ML estimates for known or invented materials (not simulated directly)

When YSc2Se4 [Cmmm] is calculated with ML-r²SCAN, the net moment is 0.00 μB/atom.
We ran ML-r2SCAN+U on Mn$_{7}$As$_{2}$C$_{6}$O$_{21}$ [I$\bar{4}$3m, No. 217] and found that its lead of parallel spins over the best other order is -8 meV per magnetic atom.